Machine-learning estimates, not calculations

[surrogate DFT-HSE06] monoclinic hafnium(IV) oxide (#14), nickel interstitial adjacent to a lithium-for-hafnium substitution (remark: shallow levels aren't counted): ε(+/0) − Ev = 1.02 eV